Neural-network predictions for known or invented materials

[ML-r²SCAN+rVV10] UP2O6 [#84]: electron effective mass in the ab plane = 14.1 m_e
[ML-DFT-r2SCAN] ordered YbZnI0.75Cl0.25O6 [#149]: electron effective mass in the ab plane = 32 m_e
[ML-r²SCAN+rVV10] Sr3V2S8 [#166]: electron effective mass in the ab plane = 2.15 m_e
[ML-r²SCAN+U+rVV10] BaMn3O7 [#148]: electron effective mass in the ab plane = 2.89 m_e
[ML-r²SCAN+rVV10] InGeS3 [#162]: electron effective mass in the ab plane = 0.199 m_e
[ML-r²SCAN+rVV10] Al2AsTe4 [#126]: electron effective mass in the ab plane = 0.41 m_e
[ML-r²SCAN+rVV10] AgGaTe2 [I-42d]: electron effective mass in the ab plane = 0.082 m_e
[ML-r²SCAN+rVV10] Rb2LiCd2Cl7 [I4/mmm]: electron effective mass in the ab plane = 0.38 m_e
[ML-r²SCAN+U] Ti3V2W(PO4)6 [#146]: electron effective mass in the ab plane = 30 m_e
[ML-r²SCAN+rVV10] Rb6OCl4 [#167]: electron effective mass in the ab plane = 0.48 m_e
[ML-DFT-r2SCAN] Rb2LiPd3F12 [#166]: electron effective mass in the ab plane = 5.4 m_e
[ML-r²SCAN+U] Sr3CoTa2O9 [P-3m1]: electron effective mass in the ab plane = 0.81 m_e
[ML-DFT-r2SCAN] MgAuF6 [R-3]: electron effective mass in the ab plane = 12.3 m_e
[ML-r²SCAN+rVV10] CaGeAs2 [#122]: electron effective mass in the ab plane = 0.59 m_e
[ML-DFT-r2SCAN] Sr6As3FCl2 [P-3m1]: electron effective mass in the ab plane = 0.44 m_e
[ML-DFT-r2SCAN] CaGa2TiO6 [#146]: electron effective mass in the ab plane = 4.5 m_e